Estimates, from a fitted model

ML-estimated band gap energy [electronvolts]:
K2ZnSiTe4 | 1.79
Ca2NCl | 3.05
C0.25N0.75 | 3.95
NaSr4BaO4(CO3)2 | 5.41
BiTeI0.9Nb0.1 | 0.48
silver cadmium gallium telluride AgCd2GaTe4 | 1.17
Tl2Ba3Te4 (C2/c) | 1.79
Cs2Ti3HgSe8 | 0.97